Surrogate-model predictions for known or invented materials (not calculations)

* Cr1 In1 Na2 Se4 (No. 10), sodium–chromium anti-site defect pair, charge: 0: ML-DFT (r2SCAN) antisite pair formation energy (nearby sites) 1.01 eV
* ScNbO4 (Pnc2), Sc and Nb on each other's sites, charge: 0: ML-DFT (r2SCAN) antisite pair formation energy (nearby sites) 0.50 eV
* Al1 Ga1 La2 O12 Sr2 Ti2 (No. 44), strontium–titanium anti-site defect pair, charge: 0: ML-DFT (r2SCAN) antisite pair formation energy (nearby sites) 3.79 eV
* Ac7 Mo7 O30 (No. 121), actinium–molybdenum anti-site defect pair, charge: 0: ML-r²SCAN+U antisite pair formation energy (nearby sites) 4.00 eV
* Al4 As4 Cd1 Te1 (No. 160), aluminum–cadmium anti-site defect pair, charge: 0: ML-r²SCAN+rVV10 antisite pair formation energy (nearby sites) 0.00 eV
* Sc3SiB6 (Imma), Si and Sc on each other's sites, charge: 0: ML-DFT (r2SCAN) antisite pair formation energy (nearby sites) 3.76 eV
* In16 Te7 (No. 217), indium–tellurium anti-site defect pair, charge: 0: ML-DFT (r2SCAN) antisite pair formation energy (nearby sites) 0.84 eV
* As2 Nb35 Rh5 Ta14 (No. 139), tantalum–niobium anti-site defect pair, charge: 0: ML-r²SCAN+rVV10 antisite pair formation energy (nearby sites) -0.32 eV
* Ag4 Sc5 Y1 (No. 123), scandium–silver anti-site defect pair, charge: 0: ML-DFT (r2SCAN) antisite pair formation energy (nearby sites) 1.11 eV
* Ag2C2O5 (P1), Ag and C on each other's sites, charge: 0: ML-DFT (r2SCAN) antisite pair formation energy (nearby sites) 3.32 eV
* Na2S2 (P63/mmc), Na and S on each other's sites, charge: 0: ML-r²SCAN+rVV10 antisite pair formation energy (nearby sites) 3.58 eV
* Au2 Rh1 (No. 62), rhodium–gold anti-site defect pair, charge: 0: ML-DFT (r2SCAN) antisite pair formation energy (nearby sites) 0.23 eV
* IrAl (Pm-3m), Al and Ir on each other's sites, charge: 0: ML-DFT (r2SCAN) antisite pair formation energy (nearby sites) 4.41 eV
* Cu3Ge2Si3P6 (I-43m), Cu and Si on each other's sites, charge: 0: ML-DFT (r2SCAN) antisite pair formation energy (nearby sites) 2.02 eV
* Mo3 V2 Zr2 (No. 12), vanadium–zirconium anti-site defect pair, charge: 0: ML-DFT (r2SCAN) antisite pair formation energy (nearby sites) 0.60 eV
* Al1 Ni2 Si3 (No. 115), aluminum–silicon anti-site defect pair, charge: 0: ML-DFT (r2SCAN) antisite pair formation energy (nearby sites) 0.17 eV